Crystal & Functional & Remark & Work of separation [J/m²] \\
\hline
rhombohedral Sr3P2O8 (01-12) on tetragonal BaSe3 (001) & ML-r²SCAN+rVV10 & this method failed a lab check & 0.47 \\
Im-3m Na(100) on Imma Zn2SnO4(001) [spinel (100)] & ML-r²SCAN+rVV10 & this method failed a lab check & 1.68 \\
P-3m1 CaO2H2(0001) on P42/mnm NiF2(101) & ML-r²SCAN+rVV10 & this method failed a lab check & 0.46 \\
cubic AcH2 (111) on α-B6O (10-11) & ML-r²SCAN+rVV10 & this method failed a lab check & 2.89 \\
hexagonal WS2 (0001) on cubic BaZrO3 (100) & ML-r²SCAN+rVV10 & this method failed a lab check & 0.48 \\
R-3m YOF(0001) on P4/mbm Hf3Si2(111) & ML-r²SCAN+rVV10 & this method failed a lab check & 1.00 \\
R-3m Bi2Te2Se(0001) on F-43m GaN(110) & ML-r²SCAN+rVV10 & this method failed a lab check & 0.43 \\
Cmce BaSiN2(010) on P-4m2 Ga2AsP(112) [zincblende (110)] & ML-r²SCAN+rVV10 & this method failed a lab check & 0.46 \\
Fd-3m YNi2(111) on Pm-3m NbRh3(111), fit 3 & ML-r²SCAN+rVV10 & this method failed a lab check & 3.99 \\
rhombohedral Sr3P2O8 (01-12) on NbON (100) (P2_1/c) & ML-r²SCAN+rVV10 & this method failed a lab check & 1.03 \\
tetragonal Zr5Te4 (110) on cubic Rb2Se (111) & ML-r²SCAN+rVV10 & this method failed a lab check & 0.36 \\
cubic InSb (110) on trigonal Rb2PtC2 (10-10) & ML-r²SCAN+rVV10 & this method failed a lab check & 0.28 \\
L12 NbRh3 (100) on cubic CdF2 (110), lattice match 2 & ML-r²SCAN+rVV10 & this method failed a lab check & 2.03 \\
orthorhombic PtSi (011) on trigonal HfSe2 (0001) & ML-r²SCAN+rVV10 & this method failed a lab check & 0.49 \\
orthorhombic TiGe2 (010) on cubic Rb2TeCl6 (111), lattice match 3 & ML-r²SCAN+rVV10 & this method failed a lab check & 0.40 \\
1T-PdTe2 (0001) on trigonal MgO2H2 (0001) & ML-r²SCAN+rVV10 & this method failed a lab check & 0.27 \\